These calculated values have been blurred a little, so none is exact.

In the case of the GaAsP (P fraction 0.75)/InAlP (In fraction 0.25) heterojunction, pseudomorphic on AlAs₀.₄₃₇₅P₀.₅₆₂₅(001), the electron barrier from GaAs₀.₂₅P₀.₇₅ into In₀.₂₅Al₀.₇₅P from approximate HSE06 + SOC is -0.20 eV.
Going by approximate HSE06 + SOC, the electron barrier from In₀.₃₁₂₅Ga₀.₆₈₇₅Sb into In₀.₆₂₅Ga₀.₃₇₅As₀.₇₅Sb₀.₂₅ for the InGaSb (In fraction 0.3125)/In₀.₆₂₅Ga₀.₃₇₅As₀.₇₅Sb₀.₂₅ heterojunction, pseudomorphic on GaSb(001) should be about -0.61 eV.
The approximate HSE06 + SOC electron barrier from In₀.₂₅Ga₀.₇₅As into GaAs₀.₅Sb₀.₅ for In0.25Ga0.75As/GaAs0.5Sb0.5 on GaAs0.5Sb0.5(001) is 0.2 eV.
Q: What is the approximate HSE06 + SOC electron barrier from In₀.₀₆₂₅Al₀.₉₃₇₅As into InAs for the InAlAs (In fraction 0.0625)/InAs heterojunction, pseudomorphic on InP(001)? A: -0.83 eV.
The table lists the approximate HSE06 + SOC electron barrier from InAs₀.₆₂₅Sb₀.₃₇₅ into Al₀.₁₈₇₅Ga₀.₈₁₂₅Sb for the InAsSb (Sb fraction 0.375)/AlGaSb (Al fraction 0.1875) heterojunction, pseudomorphic on GaSb(001) (remark: a layer has next to no gap) as 0.69 eV.
Result for the InGaP (In fraction 0.625)/GaAs heterojunction, pseudomorphic on GaAs(110), approximate HSE06 + SOC level, electron barrier from In₀.₆₂₅Ga₀.₃₇₅P into GaAs: about -0.3 eV.
The predicted electron barrier from InAs into Al₀.₃₁₂₅Ga₀.₆₈₇₅Sb for the InAs/AlGaSb (Al fraction 0.3125) heterojunction, pseudomorphic on InAs(001), using approximate HSE06 + SOC, is about 0.9 eV.
Approximate dielectric-dependent hybrid + SOC puts the electron barrier from CaZr₀.₂₅Hf₀.₇₅O₃ into YScO₃ for the CaZr₀.₂₅Hf₀.₇₅O₃/YScO₃ heterojunction, pseudomorphic on CaZr₀.₂₅Hf₀.₇₅O₃(001) (remark: this method failed a lab check: barrier for electrons) at 0.5 eV.
The approximate dielectric-dependent hybrid + SOC number for the electron barrier from LaGaO₃ into KTa₀.₅Nb₀.₅O₃ of the LaGaO₃/KTa₀.₅Nb₀.₅O₃ heterojunction, pseudomorphic on K₀.₅Ag₀.₅NbO₃(001) (remark: this method failed a lab check: barrier for electrons) is about -2.42 eV.
For the electron barrier from MgS₀.₄₃₇₅Te₀.₅₆₂₅ into AlSb of the MgSTe (Te fraction 0.5625)/AlSb heterojunction, pseudomorphic on AlSb(110) (remark: this method failed a lab check: barrier for electrons), approximate HSE06 + SOC yields about 0.16 eV.
With the approximate HSE06 + SOC functional, the electron barrier from GaSb into Al₀.₆₂₅Ga₀.₃₇₅As₀.₁₈₇₅Sb₀.₈₁₂₅ for the GaSb/Al₀.₆₂₅Ga₀.₃₇₅As₀.₁₈₇₅Sb₀.₈₁₂₅ heterojunction, pseudomorphic on InAs(001) works out to 0.29 eV.
